tetragonal MoO5As (P4/n); ML-HSE06; electronic permittivity 4.0
triclinic AcPSe3O (P-1), Ac_i defect; ML-r²SCAN+rVV10 with HSE06 band edges (remark: further charges may be stable); transition level above valence band (+1/0) 1.9 eV
hexagonal Ge3Al (P6_3/mmc); ML-r²SCAN+rVV10; shear modulus 38 GPa
monoclinic FeAs4 (iron arsenide) (C2/m), V_Fe (q = 0) defect, under iron-rich conditions; ML-r2SCAN; formation energy 2.1 eV